Values estimated by a neural network for materials that may not exist (not calculations):

amorphous Cu68Hf26Zr6 oxide
functional: ML-r2SCAN
remark: a learned potential made the glass
ε_s: 16.6

melt-quenched amorphous BNH (atomic ratio B:N:H = 39:9:52, 2.272 g/cc)
functional: ML-r2SCAN
remark: a learned potential made the glass
ε_s: 7.9

melt-quenched amorphous SiWNaOx (Si:W:Na = 76:15:9)
functional: ML-r2SCAN
remark: a learned potential made the glass
ε_s: 5.01

melt-quenched amorphous Zr-Al-Hf-La-O-N (cation ratio Zr:Al:Hf:La = 59:16:16:9, N/(N+O) = 0.16)
functional: ML-r2SCAN
remark: a learned potential made the glass
ε_s: 22.7

amorphous Sb63Mg33Ta4 oxide
functional: ML-r2SCAN
remark: a learned potential made the glass
ε_s: 13.3

melt-quenched amorphous In–Ge–As–Sb (38 at.% In, 43 at.% Ge, 13 at.% As and 6 at.% Sb)
functional: ML-r2SCAN
remark: a learned potential made the glass
ε_s: 26.9

melt-quenched amorphous In0.3Sn0.25Si0.23Hf0.22Ox
functional: ML-r2SCAN
remark: a learned potential made the glass
ε_s: 13.0

melt-quenched amorphous In0.42Zn0.29Sn0.15Si0.14Ox
functional: ML-r2SCAN
remark: a learned potential made the glass
ε_s: 13.5